Machine-learning estimates, not calculations

compound, space group, system, method, binding energy (positive if they attract) (Al_Zr(-1) + O_i(+1) → Al_Zr–O_i(0)) [eV]
monoclinic ZrO2, P21/c, "aluminum substituting for zirconium next to an extra, interstitial oxygen atom", estimated HSE06, 1.13